# Output of a DFT surrogate for possibly hypothetical materials

ML-r2SCAN+rVV10 gives MgI2·8H2O (Cmce) an n-type DOS effective mass of 0.4 m₀.

ML-r2SCAN+rVV10 gives Na3CaGe2Br9 (P-3m1) an n-type DOS effective mass of 1.0 m₀.

ML-DFT (r2SCAN) gives CuSbOTe (R3) an n-type DOS effective mass of 1.0 m₀.

ML-r2SCAN+U+rVV10 predicts that C4H12Cu3Sb2F2O10 (P-1) has an n-type DOS effective mass of 15 m₀.